Within ML-r²SCAN, YMg₈Ni₄ (space group I4/mmm) is found to have a Drude plasma energy ħΩ_p of 4.07 eV.